These calculated values have been blurred a little, so none is exact

According to approximate HSE, a silicon atom occupying a lanthanum lattice site next to a hydrogen interstitial in A-type La2O3 has a (2+/0) thermodynamic transition level above the valence band edge of 3.7 eV. At the approximate HSE level, B on Al's site next to S on N's site in wurtzite AlN (space group P63mc) shows a (+/−) thermodynamic transition level above the valence band edge of 5.03 eV.